Estimated by a model fitted to DFT

Calculations on mobile interstitial Y in the +3 charge state in MgO (Fm-3m) (rock-salt) with ML-r2SCAN yield a migration barrier of 2.74 eV.